Machine-learning estimates, not calculations

Pm-3m RuAl(111) on Fm-3m La(111) / surrogate r2SCAN+rVV10 / ideal work of separation 4.36 J m-2
Mo5Si3(100) (I4/mcm) on AuI(001) (P42/ncm) / surrogate r2SCAN+rVV10 (remark: this method failed a lab check: work of separation) / ideal work of separation 1.29 J m-2
PtCoO2(01−12)/Sr(111) interface / surrogate r2SCAN+rVV10 (remark: this method has passed no lab check, and failed one on pairs that react) / ideal work of separation 2.35 J m-2
Li2S(111) (Fm-3m) on Ac2O3(01-11) (P-3m1) / surrogate r2SCAN+rVV10 / ideal work of separation 0.95 J m-2